Output of a DFT surrogate for materials that may not exist (not calculations).

With ML-r²SCAN with hybrid band edges, we obtain for gallium nitride with an amorphous Mg₀.₆Be₀.₄S overlayer (remark: a learned potential made the glass; this method failed a lab check) a conduction band discontinuity (insulator relative to the semiconductor) of 1.68 eV. Calculations on indium arsenide with an amorphous Ta₀.₅Tm₀.₅O₁.₇₁N₀.₁₉ overlayer with ML-r²SCAN with hybrid band edges (remark: a learned potential made the glass; this method failed a lab check; 4f levels left out) yield a conduction band discontinuity (insulator relative to the semiconductor) of 2.84 eV. With ML-r²SCAN with hybrid band edges, we obtain for ML molybdenum disulfide with an amorphous Mg₀.₆Ti₀.₄O₁.₄ overlayer (remark: a learned potential made the glass; this method failed a lab check) a conduction band discontinuity (insulator relative to the semiconductor) of 2.24 eV. With ML-r²SCAN with hybrid band edges, we obtain for 4H-SiC with an amorphous Sr₀.₅Nb₀.₅O₁.₂₇N₀.₃₂ overlayer (remark: a learned potential made the glass; this method failed a lab check) a conduction band discontinuity (insulator relative to the semiconductor) of -0.26 eV. With ML-r²SCAN with hybrid band edges, we obtain for 4H-SiC with an amorphous Sc₀.₇Tb₀.₃O₁.₅ overlayer (remark: a learned potential made the glass; this method failed a lab check; 4f levels left out) a conduction band discontinuity (insulator relative to the semiconductor) of 0.38 eV. Calculations on germanium with an amorphous Y₀.₇Zr₀.₃O₁.₆₅ overlayer with ML-r²SCAN with hybrid band edges (remark: a learned potential made the glass; this method failed a lab check) yield a conduction band discontinuity (insulator relative to the semiconductor) of 2.52 eV. Calculations on gallium nitride with an amorphous Al₀.₅Si₀.₅O₁.₀₇N₀.₄₆ overlayer with ML-r²SCAN with hybrid band edges (remark: a learned potential made the glass; this method failed a lab check) yield a conduction band discontinuity (insulator relative to the semiconductor) of 2.92 eV. With ML-r²SCAN with hybrid band edges, we obtain for gallium nitride with an amorphous Ca₀.₈Si₀.₂O₁.₂ overlayer (remark: a learned potential made the glass; this method failed a lab check) a conduction band discontinuity (insulator relative to the semiconductor) of 1.74 eV. Calculations on gallium nitride with an amorphous MgS₀.₆₁N₀.₂₆ overlayer with ML-r²SCAN with hybrid band edges (remark: a learned potential made the glass; this method failed a lab check) yield a conduction band discontinuity (insulator relative to the semiconductor) of 0.49 eV. Calculations on gallium nitride with an amorphous Ta₀.₇Sc₀.₃O₂.₂ overlayer with ML-r²SCAN with hybrid band edges (remark: a learned potential made the glass; this method failed a lab check) yield a conduction band discontinuity (insulator relative to the semiconductor) of 1.51 eV. With ML-r²SCAN with hybrid band edges, we obtain for silicon with an amorphous Y₀.₇La₀.₃O₁.₀₉N₀.₂₇ overlayer (remark: a learned potential made the glass; this method failed a lab check) a conduction band discontinuity (insulator relative to the semiconductor) of 1.16 eV. Calculations on In₂AsP with an amorphous Pr₂Hf₂O₇ overlayer with ML-r²SCAN with hybrid band edges (remark: a learned potential made the glass; this method failed a lab check; 4f levels left out) yield a conduction band discontinuity (insulator relative to the semiconductor) of 2.96 eV. Calculations on 4H-SiC with an amorphous Ga₀.₆Ti₀.₄O₁.₇ overlayer with ML-r²SCAN with hybrid band edges (remark: a learned potential made the glass; this method failed a lab check) yield a conduction band discontinuity (insulator relative to the semiconductor) of 0.00 eV. Calculations on amorphous Y2Sn2S7 on 4H-SiC with ML-r²SCAN with hybrid band edges (remark: a learned potential made the glass; this method failed a lab check) yield a conduction band discontinuity (insulator relative to the semiconductor) of -0.14 eV. Calculations on amorphous Ta0.8Sc0.2O2.3 on AlGaAs2 with ML-r²SCAN with hybrid band edges (remark: a learned potential made the glass; this method failed a lab check) yield a conduction band discontinuity (insulator relative to the semiconductor) of 0.57 eV. Calculations on indium arsenide with an amorphous lanthanum tantalate overlayer with ML-r²SCAN with hybrid band edges (remark: a learned potential made the glass; this method failed a lab check) yield a conduction band discontinuity (insulator relative to the semiconductor) of 3.23 eV.